Approximate values from a learned model for materials that may not exist (not first-principles results):

[ML-HSE06 hybrid DFT] ordered Hg0.25Cd0.75Se2 in R-3, H_{i} center (remark: further charges may be stable): transition level above valence band (+1/0) = 0.72 eV
[ML-HSE06 hybrid DFT] CaCl2·2H2O in Pbcn: electronic permittivity = 2.39
[ML-r2SCAN meta-GGA] Zr3Ga2/diamond(001): interface energy = 3.27 J/m²
[ML-r²SCAN+U and HSE06] SrRhF5 in C2/c: electronic permittivity = 2.40